Estimates, from a fitted model

Table. ML-estimated highest zone-center phonon frequency [cm^-1].
Sr2ScSiO5: 963
GaPdO2: 724
B0.98As0.02S: 1041
ZnVCo3: 310
Be2BaP2: 562
Ho4Sr2RbH17: 1425
Fe3HoSr4O10: 717
V4NdCsO12: 1006
NH2.8F1.2IO4: 2792
orthorhombic CuHoO2 (Pnma): 681
CrLu6O12: 793
Hf0.184Zr0.736Se: 239
BaNaF3: 339
YbGe2Rh2: 289
Zn0.97Fe0.03F2: 512
AgVSi3O9: 1193
Sn2GaCrMgO6: 720
Ca2Te3O8: 755
Rb2SiCl6: 473
HgS0.4O0.6: 561
cubic GeC (F-43m): 722
K0.8Rb0.2BH4: 2298
Si2GeAu2: 369
B0.04C0.96: 1613
tetragonal La0.9Nd0.1CrS4 (I41/amd): 443
Mn3Si3Ag2F20: 805
Ca3Ta2MnO9: 833
Bi0.89Fe0.11PO4: 1139
Sc0.2Al4CoB1.8O10: 1104
GdGa3(BiO3)4: 738
Ta3Tm4Tb9O27: 798
In0.93Tm0.07As: 237